All results below come from a machine-learned surrogate that estimates what the named method would give; none is a calculation or measurement. Some random noise has been added.

Surrogate r2SCAN predicts the bulk-to-interface transfer energy (dopant energy at the best interface site minus that in the semiconductor) for interstitial Zr at the buried interface of Gd-covered Si(001) (remark: an idealized interface) to be -1.45 eV.
Next is an interface between Ti3Pt5 and Si(111) containing the Sb_Si substitutional defect (remark: an idealized interface), where surrogate r2SCAN puts the bulk-to-interface transfer energy (dopant energy at the best interface site minus that in the semiconductor) at about -1.0 eV.
For reference, the surrogate r2SCAN interfacial dopant segregation energy for an extra Ag atom between lattice sites in the interfacial region of V/SiGe(110) (remark: an idealized interface) is about -2.36 eV.
As for a single O interstitial where Ni2In3 meets Si(001) (remark: an idealized interface), the segregation energy (best interface site versus semiconductor bulk, negative values favour pile-up) with surrogate r2SCAN comes out at -0.46 eV.
Question: For Cr at an interstitial site located at the Si(111)/Sr boundary (remark: an idealized interface), what is the interface segregation energy in surrogate r2SCAN? Answer: -1.62 eV.
The entry for an interstitial Zr atom at the Si(110) face beneath a layer of Pt2Si (ThH2 type) (remark: an idealized interface) records the surrogate r2SCAN solute segregation energy (energy with the dopant at its preferred interface site less that with it in the semiconductor) as -1.9 eV.
The surrogate r2SCAN result for the segregation energy (dopant energy at the best interface site minus that inside the semiconductor) of Sb on a host lattice site placed at the EuSi2-on-SiGe(001) interface (remark: an idealized interface) is -0.9 eV.
Surrogate r2SCAN | Se on the Si sublattice at the interface that Si(110) forms with CoSi (remark: an idealized interface) | bulk-to-interface segregation energy | about -1.68 eV
Question: For the TiCu/Si(001) heterointerface hosting the Co_i defect (remark: an idealized interface), what is the segregation energy per dopant atom in surrogate r2SCAN? Answer: -3.07 eV.
For the best-site segregation energy for the Li_i defect sitting between the Au (fcc) film and the Si(001) surface (remark: an idealized interface), the surrogate r2SCAN value is -1.5 eV.
If you need the dopant segregation energy (best interface site relative to the semiconductor interior, negative if the interface is preferred) for the Hf_i defect at the plane of contact between Zr3Si2 and Ge(111) (remark: an idealized interface), surrogate r2SCAN gives -3.1 eV.
The surrogate r2SCAN functional places the interface segregation energy for Te at a site normally held by Si at the interface of ScNiSi on Si(001) (remark: an idealized interface) at about -1.9 eV.
The surrogate r2SCAN prediction for the interface segregation energy of a single Ti interstitial at the buried interface of Ni2P-covered Ge(111) (remark: an idealized interface) is -3.63 eV.
The surrogate r2SCAN number for the energy of segregation (dopant at the optimal interface site minus dopant in the semiconductor) of an interstitial Pd atom at the plane of contact between Pb and Si(110) (remark: an idealized interface) is -1.62 eV.
The predicted solute segregation energy (energy with the dopant at its preferred interface site less that with it in the semiconductor) for substitutional Se on the Si site at the Ti2Pd3/SiGe(110) interface (remark: an idealized interface), using surrogate r2SCAN, is about -2.0 eV.
If you need the best-site segregation energy for Au at an interstitial site sitting between the amorphous Y2O3 film and the Si(001) surface (remark: an idealized interface; a learned potential made the glass), surrogate r2SCAN gives about -1.2 eV.
